# Neural-network predictions for known or invented materials (not calculations)

- V5Sb4P (space group I4/mmm, No. 139): ML-r2SCAN+rVV10 ω_p 2.1 eV
- Lu3Pd on amorphous ZrO2: ML-DFT (r2SCAN) (remark: a learned potential made the glass) ideal work of separation with unrelaxed surfaces 4.6 J/m^2
- Hf2PNO (space group Pmc21), interstitial Hf, in the growth that favours it most: ML-r2SCAN with HSE06 band edges (remark: further charges may be stable) defect formation energy E^f for a mid-gap Fermi level 5.3 eV
- crystalline HfZrN2 on Al2O3, with 2 O/nm² at the interface: ML-DFT (r2SCAN) (remark: a learned potential made the glass; this method failed a lab check) gate electrode EWF 3.9 eV
- Nb5Te2 (space group I4/mmm, No. 139): ML-rev-vdW-DF2 ΔH_f -0.2 eV atom⁻¹
- Pb3Ir on SiO2: ML-DFT (r2SCAN) (remark: a learned potential made the glass; this method failed a lab check) gate electrode EWF 3.9 eV
- LaHClF (0001) surface (space group R-3m, No. 166): ML-DFT (r2SCAN) E_vac − E_VBM 7.7 eV
- MgS0.9375Se0.0625/Hg0.125Mg0.875S0.625Te0.375 on InP(001): ML-HSE06 with spin–orbit coupling (remark: this method failed a lab check) conduction band offset E_c(Hg0.125Mg0.875S0.625Te0.375) − E_c(MgS0.9375Se0.0625) -0.6 eV
- Ag2MgSiSe4 (space group Amm2, No. 38): ML-r2SCAN+rVV10 (remark: without LO-TO splitting) top zone-centre optical mode 425 1/cm
- CuBe2AlTe4 (110) surface (space group I-42m, No. 121): ML-DFT (r2SCAN) E_vac − E_VBM 5.2 eV
- BiOCl monolayer on a Zr(0001) electrode: ML-r2SCAN+rVV10 with HSE06 band edges (remark: this method failed a lab check) Schottky barrier Φ_n 0.6 eV
- Sr4Cu2O7 (space group P21/c, No. 14), missing Cu atom: ML-hybrid DFT (HSE06) (remark: further charges may be stable) (0/-1) level relative to the valence band maximum 1.4 eV
- C(111) [Fd-3m]/CuAlS2(110) [I-42d] interface, fit 2: ML-r2SCAN+rVV10 with HSE06 band edges valence band offset E_v(C) − E_v(CuAlS2) 0.1 eV
- film of NbAs(101) [I41md] on Ag3PS4(010) [Pmn21]: ML-r2SCAN+rVV10 with HSE06 band edges (remark: this method failed a lab check) Schottky barrier Φ_n 1.2 eV
- Na2Li2NiCo2W2O11 (space group P-1, No. 2): ML-r2SCAN+U and HSE06 high-frequency dielectric constant 3.9
- barium yttrium tantalate (space group P-4, No. 81): ML-r2SCAN and HSE06 static ε_r 34
- amorphous Y72Hf28 oxynitride with 42% N: ML-r2SCAN with HSE06's shift (remark: a learned potential made the glass; this method failed a lab check) predicted band gap energy by the Tauc method 3.3 eV
- MnNi2Rh5 (space group I4/mmm): ML-DFT (r2SCAN) bulk modulus 223 GPa
- indium tantalate (space group P2/c, No. 13), W replacing Ta: ML-hybrid DFT (HSE06) (remark: further charges may be stable) (0/-1) level relative to the valence band maximum 4.6 eV
- Y2Si3O7S2 (001) surface (space group Amm2, No. 38): ML-DFT (r2SCAN) surface formation energy 0.8 J/m^2
- Lu2Sn2O7 (space group Fd-3m), Al on Sn's site, in the growth that favours it most: ML-r2SCAN with HSE06 band edges (remark: further charges may be stable) defect formation energy E^f for a mid-gap Fermi level 0.4 eV
- Ca6ScCr(SmO3)6 (space group R-3, No. 148): ML-hybrid DFT (HSE06) (remark: 4f levels left out) predicted bandgap 4.8 eV
- β-Al0.5In0.5GaO3/β-Al0.75In0.25GaO3 heterojunction, coherently strained to (−201)-oriented β-Al0.5Ga1.5O3: an ML model of a dielectric-dependent hybrid with spin–orbit coupling (remark: this method failed a lab check) conduction band offset E_c(β-Al0.75In0.25GaO3) − E_c(β-Al0.5In0.5GaO3) 0.5 eV
- LiRhNb2 (space group Fm-3m, No. 225): ML-DFT (r2SCAN) ρ(300 K) 34 uOhm cm
- hafnium selenite (space group P21/c, No. 14): ML-DFT (r2SCAN) ΔH_f -1.8 eV atom⁻¹
- NbV2Te4O2 (space group R3m, No. 160): ML-r2SCAN+rVV10 ω_p 1.6 eV
- Rb2LiAs (space group P63/mmc, No. 194): ML-DFT (r2SCAN) effective mass of electrons 0.19 m_e
- ScPtGa (space group F-43m), (211) surface: ML-DFT (r2SCAN) electron work function 3.8 eV
- Ba2AuSi3 (space group Fmmm): ML-DFT (r2SCAN) bulk modulus 60 GPa
- CsSiS (space group R-3m, No. 166), Br replacing S: ML-DD-RSH-CAM (remark: further charges may be stable) (+1/0) level relative to the valence band maximum 1.5 eV
- Ba2AlSbS5 (space group Pnma, No. 62): ML-DD-RSH-CAM with spin-orbit coupling predicted bandgap 3.7 eV
- V2SnHg3MoO11 (space group P-1, No. 2): ML-DFT (r2SCAN) ΔH_f -1.7 eV atom⁻¹